Machine-learning estimates (not first-principles results)

When Sc2ZnFeSn2 in C2/c is calculated with ML-r²SCAN, the elastic stiffness constant C44 is 38.1 GPa.
When Sr4Ag2N in I4/mmm is calculated with ML-r²SCAN, the E_coh is 2.86 eV/atom.